Output of a DFT surrogate for possibly hypothetical materials

Q: What does ML-r2SCAN+U give for the Cu–V antisite pair in CuVO4 (No. 74) (charge: 0)?
A: The energy to exchange two nearby atoms is 1.14 eV.

Task: estimate the ML-DFT-r2SCAN result for the N_C + C_N antisite pair in C15H13N5O (No. 2) (charge: 0).
Answer: energy to exchange two nearby atoms 0.36 eV

Q: What does ML-DFT-r2SCAN give for the Li_Si + Si_Li antisite pair in Li13Zn4Fe13Si4 (No. 166) (charge: 0)?
A: The energy to exchange two nearby atoms is 0.81 eV.

Task: estimate the ML-DFT-r2SCAN result for the Cu_Pt + Pt_Cu antisite pair in Pt2Cu2Be (No. 139) (charge: 0).
Answer: energy to exchange two nearby atoms 0.47 eV